Crystal & Symmetry & Case & Method & Remark & Result \\
\hline
Si$_{0.64}$Sr$_{0.3}$Ca$_{0.06}$O$_{1.64}$ glass & - & - & ML-r2SCAN+rVV10 & a learned potential made the glass & mass density (ρ) 3.15 g cm⁻³ \\
amorphous Si90Ca4Mg3La3 oxynitride with 37% N & - & - & ML-r2SCAN & a learned potential made the glass & predicted band gap including tail states 3.40 eV \\
Y$_{4}$NiLa$_{3}$ & P4/mmm, no. 123 & - & ML-r2SCAN & - & predicted energy band gap 0.00 eV \\
Ca$_{3}$Al$_{6}$In$_{2}$Ga$_{2}$Au$_{29}$ & P$\bar{1}$, no. 2 & - & ML-r2SCAN & - & bulk resistivity at room temperature 29.1 μΩ·cm \\
CuAl on InAlP2(001) & - & - & ML-r2SCAN & - & interface energy E$_{int}$ 0.89 J/m² \\
Ag$_{8}$Zn$_{2}$Al & C2/m, no. 12 & - & ML-r2SCAN & - & E$_{f}$ -0.01 eV/atom \\
Ag$_{2}$GeS$_{3}$ & Imm2, no. 44 & interstitial silver ($\mathrm{Ag_{i}}$) diffusion, path: the easiest & ML-r2SCAN on a learned potential's paths & - & migration barrier E$_{m}$ 0.08 eV \\
SnCl$_{2}$ (stannous chloride) & Pnma, no. 62 & vacancy-mediated tin self-diffusion, ion charge: 2, path: the easiest & ML-HSE06 on a learned potential's paths & - & migration barrier E$_{m}$ 0.83 eV \\